The numbers that follow are not calculations or measurements: all are machine-learned estimates of what the specified method would give. Some random noise has been added.

For a single N interstitial added to a cluster of three Be substituted next to a vacancy in diamond cubic silicon (Fd-3m) (remark: all defects neutral), estimated HSE06 gives the interstitial-to-cluster binding energy as 4.0 eV.
Entry for a complex of one vacancy and four N on adjoining lattice sites in diamond cubic Si (Fd-3m) after capturing an interstitial Au atom: estimated HSE06 trap binding energy (last interstitial only, all species neutral, positive if trapped) = 1.64 eV.
Turning to a strontium atom occupying a silicon lattice site neighboring a chromium atom occupying a silicon lattice site in zincblende Si0.5Ge0.5 (compositionally ordered alloy), the estimated HSE06 binding energy (neutral pair from neutral constituents, energy cost of separating the pair) amounts to 0.64 eV.
Applied to the defect in Si made by adding one Zn atom in an interstitial position to a vacancy decorated with one Bi on adjacent substitutional sites (remark: all defects neutral), estimated HSE06 gives the binding energy of the added interstitial as about 4.20 eV.
In this work, the stepwise interstitial binding energy for a single Cu interstitial bound to the ZnV complex in diamond-cubic Ge (Fd-3m) (remark: all defects neutral) at the estimated HSE06 level is about 2.9 eV.
